Calculated results with some random noise added

Formula  Case  Method  Ε(+1/0) above the valence band maximum [eV]
polar orthorhombic HfO2  1NN complex of a single N atom replacing O with F at a site normally held by O  approximate HSE06  2.3